Machine-learning estimates, not calculations

Pm-3m LuPd(100) on R-3 Mo3Te4(01-12) by ML-predicted r2SCAN+rVV10 -> work per unit area to separate the interface into two free surfaces 1.84 J m-2
film of Mo₃B₂(100) on ZnSnSb₂(100) by ML-predicted r2SCAN+rVV10 (remark: this method failed a lab check: work of separation) -> work per unit area to separate the interface into two free surfaces 2.68 J m-2
I-42m Cu2ZnSiTe4(110) on F-43m SiC(110) by ML-predicted r2SCAN+rVV10 -> work per unit area to separate the interface into two free surfaces 1.06 J m-2
film of AgCd₂GaS₄(100) on GaAs(110) by ML-predicted r2SCAN+rVV10 -> work per unit area to separate the interface into two free surfaces 0.65 J m-2
film of Nb(100) on OsSi(100) by ML-predicted r2SCAN+rVV10 (remark: this method failed a lab check: work of separation) -> work per unit area to separate the interface into two free surfaces 5.28 J m-2
film of perovskite CaSnO₃(010) on CdF₂(110) by ML-predicted r2SCAN+rVV10 -> work per unit area to separate the interface into two free surfaces 1.56 J m-2
P6222 TaGe2(0001) on Pm-3m Sc3InN(110) by ML-predicted r2SCAN+rVV10 -> work per unit area to separate the interface into two free surfaces 2.33 J m-2
film of TaRu(110) on Hf₂Ge(112) by ML-predicted r2SCAN+rVV10 -> work per unit area to separate the interface into two free surfaces 3.9 J m-2
film of Zn₃Mo₂O₉(102̄) on cubic C(100) by ML-predicted r2SCAN+rVV10 -> work per unit area to separate the interface into two free surfaces 1 J m-2
film of TbZn(110) on Ti₂Se(100) by ML-predicted r2SCAN+rVV10 -> work per unit area to separate the interface into two free surfaces 2.69 J m-2
film of PbTe(100) on CaMoO₄(001) by ML-predicted r2SCAN+rVV10 -> work per unit area to separate the interface into two free surfaces 0.33 J m-2
C2/m Sc2Si2O7(110) on P-62m NaO(0001) by ML-predicted r2SCAN+rVV10 -> work per unit area to separate the interface into two free surfaces 0.9 J m-2
film of Co₂AlSi₂(112̄0) on Cu(111) by ML-predicted r2SCAN+rVV10 -> work per unit area to separate the interface into two free surfaces 3.26 J m-2
film of Zr₂InN(0001) on LaRu₂(111) by ML-predicted r2SCAN+rVV10 -> work per unit area to separate the interface into two free surfaces 2.57 J m-2
film of AlGaAs₂(100) [zincblende (110)] on BaZrO₃(100) by ML-predicted r2SCAN+rVV10 -> work per unit area to separate the interface into two free surfaces 1.11 J m-2
film of Ti₂AlN(0001) on Zr(0001) by ML-predicted r2SCAN+rVV10 -> work per unit area to separate the interface into two free surfaces 4.26 J m-2